Machine-learning estimates, not calculations

Compound & Space group & Case & Theory & Result \\
\hline
ZnSe & - & Mo on Zn moving with a neighbouring V_Zn carrying total charge +2, zinc-blende & surrogate r2SCAN & hopping barrier for long-range diffusion 1.89 eV \\
SiC & F-43m & N on C moving with a neighbouring V_C with charge 0, 3C & surrogate HSE06 & rate-limiting migration barrier 3.82 eV \\
Ge & Fd-3m & Ni on interstitial sites, q = +1, diamond-cubic & surrogate r2SCAN & migration barrier 0.16 eV \\
Cu2O & Pn-3m & migration of interstitial Co, cuprite, charge +1 & estimated r2SCAN & migration barrier 0.67 eV \\